Estimated by a model fitted to DFT

ML-predicted r2SCAN+rVV10 run on film of hexagonal cadmium(101̄0) on tetragonal PZT 50/50 (100) [perovskite (110)] (remark: this method failed a lab check: work of separation) finished: ideal work of separation = 0.71 J/m^2
ML-predicted r2SCAN+rVV10 run on P6222 TaGe2(0001) on Fm-3m ZrN(100) finished: ideal work of separation = 2.22 J/m^2
ML-predicted r2SCAN+rVV10 run on film of cubic titanium nitride (100) on cubic PmPo(100) finished: ideal work of separation = 1.06 J/m^2
ML-predicted r2SCAN+rVV10 run on lithium oxide (110)–tungsten(110) interface (remark: this method failed a lab check: a work of adhesion's change between two substrates) finished: ideal work of separation = 1.62 J/m^2
ML-predicted r2SCAN+rVV10 run on La(111) on YTaO4(−111) (M′-fergusonite structure) (remark: this method failed a lab check: a work of adhesion's change between two substrates) finished: ideal work of separation = 1.38 J/m^2
ML-predicted r2SCAN+rVV10 run on film of tetragonal PdHg(110) on tetragonal Y₂BiO₂(103) finished: ideal work of separation = 1.22 J/m^2
ML-predicted r2SCAN+rVV10 run on film of cubic copper tantalum selenide (110) on rhombohedral lanthanum aluminate (011̄2) finished: ideal work of separation = 1.01 J/m^2
ML-predicted r2SCAN+rVV10 run on film of cubic sodium fluoride (100) on cubic ceria(111) finished: ideal work of separation = 0.57 J/m^2